According to ML-DFT-r2SCAN, ZrGa₂/AlSb(001) has a γ_int of 0.90 J m⁻².